Provenance: each value below was estimated by a machine-learned model emulating the named method, and none was calculated or measured. Some random noise has been added.

The short answer is that the estimated r2SCAN solute segregation energy (energy with the dopant at its preferred interface site less that with it in the semiconductor) for an extra Li atom between lattice sites at the Si(001) face beneath a layer of WSi2 (remark: an idealized interface) is -1.0 eV.
System: interstitial Cr at an interface site in the TiAl2/Si(111) stack (remark: an idealized interface); functional: estimated r2SCAN; dopant segregation energy (best interface site relative to the semiconductor interior, negative if the interface is preferred): about -2.47 eV.
Using estimated r2SCAN, we find that the interface segregation energy for the Ga_Si substitutional defect at the junction of Er and Si(111) (remark: an idealized interface) is -1.2 eV.
Modelling a single N atom replacing Si located at the SiGe(110)/WSi2 boundary (remark: an idealized interface) with estimated r2SCAN, one finds that the segregation energy (minimum dopant energy over interface sites minus its energy within the semiconductor) is -1.9 eV.
